1. Cd₂Li₃AsO₆ [Fddd, no. 70]: ML-DFT-r2SCAN electronic permittivity by r2SCAN 3.9
2. I4mm BaSrTi₂O₆(100) [perovskite (110)]/R3̄ TiNb₃O₆(101̄1) junction: ML-r²SCAN+rVV10 with HSE06 band edges valence offset (film less substrate) -2.5 eV
3. Mg17Zn12 [I-43m], (110) surface: ML-RPBE adsorption energy of S by RPBE -1.8 eV
4. I-4 ZnGa2Se4(100) on Fm-3m BaO(100): ML-r²SCAN+rVV10 with HSE06 band edges valence offset (film less substrate) -1.4 eV
5. Zn₂Ge₂AsP₃ [C2, no. 5]: ML-DFT-r2SCAN (remark: without LO-TO splitting) highest zone-center phonon frequency 384 cm⁻¹
6. BaAl₂NiTi₃ [Fd3̄m, no. 227]: ML-DFT-r2SCAN resistivity at 300 K 199 μΩ cm
7. ZrSe₃ monolayer contacted by PtTe₂: ML-r²SCAN+rVV10 unrelaxed work of separation 0.4 J/m²
8. CdLi₂SiO₄ [I4̄2m, no. 121], neutral oxygen vacancy, O-rich regime: ML-DFT-r2SCAN formation energy 5.3 eV
9. Hf3Sb4 [Cmmm]: ML-r²SCAN+rVV10 predicted band gap 0.0 eV
10. WSi₂ on top of 6H-SiC(0001): ML-r²SCAN with HSE06 band edges (remark: this method failed a lab check) electron barrier 1.5 eV
11. WIr3 on Si(001): ML-r²SCAN with HSE06 band edges (remark: this method failed a lab check) electron barrier 0.6 eV
12. Zr₃GaN₅ [Cmc2₁, no. 36], nitrogen vacancy, growth conditions giving the lowest defect formation energy: ML-r²SCAN with HSE06 band edges (remark: further charges may be stable) formation energy with Fermi level in mid gap 0.3 eV
13. IrCr₃V₄ [P4/mmm, no. 123]: ML-DFT-r2SCAN formation energy -0.2 eV per atom
14. ω-Hf, In in dilute solid solution: ML-DFT-r2SCAN heat of solution from its element -0.5 eV
15. TiGa3Se5 [P1]: ML-DFT-HSE06 electronic permittivity 7.3
16. BiCuGa₂O₆ [P2₁/c, no. 14]: ML-DFT-r2SCAN mean electron effective mass 5 electron masses